Estimates, from a fitted model

# ML-estimated energy gap [electronvolts]; ML-estimated shear modulus [GPa]
Ca₆HI₃O₂₀Sn₃ | 4.00 38.9
LiZnP₀.₇₅Sb₀.₂₅S₄ | 2.88 16.4
Cs3Pr2Br9 | 4.95 7.7
La₂MgO₆Ru | 0.76 63
I4₁/amd HfSi₀.₉₂Ti₀.₀₈O₄ | 5.76 111
CsCuI₃ | 1.45 6.0
S0.98O0.02 | 2.74 5.8
FeOSSr | 1.41 31.9
F₆WZn | 2.61 20.6
CaEr₂O₄ | 5.50 69
Cs0.4Na0.6SmCdSe3 | 2.33 16.4
TiTeW3SeS6 | 0.84 34.1
Ag₂BeGeS₄ | 2.89 24.6
Cu7SiO5I | 2.19 22.9
Cs₃GaTe₃ | 2.39 6.6
NaCa₂P₀.₇₅As₀.₂₅O₄ | 4.46 41.9
P2₁ CoGe₃Sb₃ | 0.33 40.2
GeC (germanium carbide) (F4̄3m) | 2.41 168
CuPH3O5 | 3.61 25.1
Cs₂AgFeCl₆ (cesium silver iron chloride) | 1.91 10.8
GaLiSe₆Si₂ | 2.88 16.5
FeN2C2S1.8O0.2 | 3.18 13.0
AgEuLuS₃ | 2.03 31.0
Cu₃Fe₅S₈ | 0.48 23.3